Learned estimates of DFT results for real and hypothetical materials (not calculations):

Compound & Symmetry & Case & Method & Ionization energy [eV] \\
\hline
orthorhombic Ce$_3$BaO$_7$(113) slab & Cmcm & - & ML-r2SCAN meta-GGA & 5.37 \\
NaReSiO6 & P-1 & (110) surface & ML-r2SCAN meta-GGA & 7.48 \\
rhombohedral Ba$_2$SrV$_2$O$_8$(01$\bar{1}$5) slab & R$\bar{3}$m & - & ML-r2SCAN meta-GGA & 6.45 \\
NaSrBr3 & R3c & (11-23) surface & ML-r2SCAN meta-GGA & 6.74 \\
trigonal S(10$\bar{1}$0) slab & P3$_1$21 & - & ML-r2SCAN+rVV10 & 5.83 \\
monoclinic ZnPtS$_2$(001) slab & P2/m & - & ML-r2SCAN meta-GGA & 5.41 \\
monoclinic NiThS$_2$(012) slab & P2$_1$/c & - & ML-r2SCAN meta-GGA & 4.28 \\
orthorhombic CdMg$_2$S$_3$(100) slab & Cmc2$_1$ & - & ML-r2SCAN+rVV10 & 6.85 \\